Estimates from a network trained on simulations for possibly hypothetical materials:

Na₃VSe₂O₂ [Fmm2]; ML-r2SCAN+rVV10; predicted band gap: 1.82 eV